Surrogate-model predictions

Calculations on AgMg(110) in contact with diamond-type C(111) with surrogate r²SCAN+rVV10 (remark: this method failed its lab check) yield an interfacial work of separation of 1.01 J/m².
With surrogate r²SCAN+rVV10, we obtain for rhombohedral RbDyO2(0001)/trigonal PtS2(0001) an interfacial work of separation of 0.45 J/m².
Calculations on TiAl(101) in contact with NbN(001) with surrogate r²SCAN+rVV10 (remark: this method has passed no lab check, and failed one on pairs that react) yield an interfacial work of separation of 2.38 J/m².
Calculations on cubic CoGa(110)/tetragonal PbTiO3(210) with surrogate r²SCAN+rVV10 (remark: this method failed a lab check: work of separation) yield an interfacial work of separation of 1.41 J/m².